ML estimates (not calculations).

Crystal, Symmetry, Method, Optical permittivity ε_opt
Mn2VP12, C2/c, ML-r2SCAN, 19.2